A fitted model's guesses for real and hypothetical materials:

Within ML-r2SCAN+rVV10, amorphous titanium aluminum gallium oxide (Al/(Ti+Al+Ga) = 0.31, Ga/(Ti+Al+Ga) = 0.22) (remark: a learned potential made the glass) is found to have an E-modulus of 130 GPa.
Within ML-DFT-HSE06, Cs3SnF7 (P4/mbm) is found to have an ε_inf of 2.14.